Rough figures, taken from calculations and perturbed at random

zinc-blende CdTe, +1 state of substitutional P on the Te sublattice diffusing with a Te vacancy by approximate r2SCAN -> migration barrier (in all three dimensions) 1.85 eV
SiC (F-43m), +2 state of the Fe interstitial, 3C by approximate r2SCAN (remark: At the highest saddle the closed shell isn't the lowest electronic state; If the spin changes on the way, to 4 unpaired electrons, the barrier in r2SCAN could be as low as 2.76 eV; If the spin changes on the way, to 4 unpaired electrons, the barrier in HSE06 could be as low as 2.55 eV; If the spin changes on the way, to 2 unpaired electrons, the barrier in r2SCAN in the smaller cell could be as low as 2.86 eV) -> migration energy (in all three dimensions) 3.84 eV
BAs (F-43m), Be hopping via vacancies, zinc-blende, on B's site, paired with a vacancy of B, charge -4 by approximate r2SCAN (remark: The guest and the vacancy have formal charges of one sign, so they may repel, and be kept together only by the definition; In r2SCAN a form with the empty site further from the guest, or the host further rearranged, lies up to 0.3 eV below the lowest compact form; The r2SCAN search in 216 sites also met a path whose top is at only about 3.1 eV) -> activation energy for migration (in all three dimensions) 3.69 eV
La2O3, interstitial Br atom in charge state +1, hexagonal by approximate HSE06 -> migration barrier (within the (0 0 1) plane) 2.88 eV
Co, Nb_Co + V_Co complex, hcp by approximate r2SCAN -> long-range migration barrier (in all three dimensions) 0.76 eV
Al2O3 (C2/m), interstitial gallium diffusion, θ-phase, charge +3 by approximate r2SCAN -> migration barrier (along [0 1 0]) 0.46 eV
zinc-blende ZnTe, +1 state of interstitial In atoms by approximate r2SCAN (remark: The lowest form's or the saddle's largest moves, in the smaller cell and then in HSE06, add up to over 0.8 Å, so HSE06's value is less sure) -> migration energy (in all three dimensions) 1.51 eV
BN (P63/mmc), Zr migration by the interstitial mechanism, hexagonal, charge +2, unpaired electrons: 2 by approximate r2SCAN -> migration barrier (within the (0 0 1) plane) 0.89 eV
YF3 (Pnma), interstitial La diffusion, orthorhombic, charge +3 by approximate r2SCAN (remark: In r2SCAN a form with the displaced host atom further from the guest, or the host further rearranged, lies up to 0.4 eV below the lowest compact form) -> long-range migration barrier (within the (1 0 0) plane) 1.78 eV
rutile TiO2, Sb interstitial in charge state +5 by approximate HSE06 (remark: r2SCAN's barrier changed by -0.58 eV from the smaller supercell to the larger, so it may not be converged in the cell's size) -> migration enthalpy (within the (0 0 1) plane) 1.57 eV
Y2O3 (Ia-3), Al_Y + V_Y complex carrying total charge -3, bixbyite by approximate HSE06 -> migration energy (in all three dimensions) 1.85 eV
CaF2 (Fm-3m), migration of interstitial Co, fluorite-type, charge +2, unpaired electrons: 3 by approximate r2SCAN (remark: By the program's test, r2SCAN's top is a crossing of two electronic states, and not a smooth saddle) -> migration energy (in all three dimensions) 2.55 eV
GeO2 (P3121), Hf migration by the interstitial mechanism, α-quartz, charge +4 by approximate HSE06 -> rate-limiting migration barrier (along [0 0 1]) 0.87 eV
ZnS (F-43m), Mg migration by the interstitial mechanism, zinc-blende, charge +2 by approximate HSE06 -> long-range migration barrier (in all three dimensions) 0.87 eV
Hf0.5Zr0.5O2 in hafnia's polar orthorhombic form, with Hf and Zr in alternate (001) planes, interstitial H atom carrying total charge -1 by approximate r2SCAN -> energy barrier for diffusion (excluding formation) (along [0 0 1]) 0.34 eV